crystal	symmetry	functional	result
Sr6NiRh	P4mm	ML-r2SCAN+rVV10	imaginary part of the dielectric constant due to interband transitions at 1.25 eV 19.8
Ba2La2GeS3	Pmma, orthorhombic	ML-r2SCAN+rVV10	ratio of bulk modulus to shear modulus 1.76
Na2BaPbCl6	R3	ML-r2SCAN+rVV10	hole effective mass in the ab plane 6.6 m0
V (100) (Im-3m)/Y2C3 (100) (I-43d) stack	-	ML-r2SCAN+rVV10	ΔΦ (V relative to Y2C3) 0.68 eV
MnPtBiO6	C2/c, monoclinic	ML-r2SCAN+U	volume per atom 11.8 Å³ per atom
Nd2Y4MgCd2Ir2Rh	P1, triclinic	ML-r2SCAN+rVV10	longitudinal acoustic velocity 3.75 km/s
BaCrNi3Ag2Pt2	C2/m	ML-r2SCAN	reflectance at 550 nm 54.9 %
CGa2	Immm, orthorhombic	ML-r2SCAN	average phonon frequency 309 cm^-1
K4PbSe2S8	Ibam, orthorhombic	ML-r2SCAN+rVV10 shifted to the HSE06 gap	threshold energy for direct absorption of 1 per micrometer 2.51 eV
Y7Mg3Ge8	P21, monoclinic	ML-r2SCAN	imaginary part of the dielectric constant due to interband transitions at 0.5 eV 36.5
RbTi5N6	P-3m1, trigonal	ML-r2SCAN	magnetization M 0.000 μB/atom
Co2Pd2Ag	Immm	ML-r2SCAN	reflectance at 550 nm 62.5 %
Sc4PdS2	Cmcm, orthorhombic	ML-r2SCAN	electrical resistivity times electron MFP 23.5 ×10⁻¹⁶ Ω m²
Y3MnGa5O14	P321, trigonal	ML-r2SCAN+U and HSE06	maximum longitudinal piezoelectric strain constant 2.5 pC/N
PtPd8Ga4	I4/mmm, tetragonal	ML-r2SCAN	density of states at the Fermi level 0.323 per eV per atom
La8Rh5Ir	I-4, tetragonal	ML-r2SCAN	fractional change in magnetic moment per fractional change in volume 2.95